Machine-learning estimates, not calculations

At the ML-predicted HSE06 level, a complex of a single F atom replacing C and B occupying one C site at nearest-neighbour separation in 4H-SiC shows an energy released by the reaction B_C(-1) + F_C(+3) → B_C–F_C(+2) of 1.59 eV. At the ML-HSE06 level, the nearest-neighbour pair of a single Ni interstitial and a single Sn atom replacing Ga in wurtzite GaN shows a charge-conserving binding energy for Sn_Ga(+1) + Ni_i(+1) → Sn_Ga–Ni_i(+2) of -0.62 eV.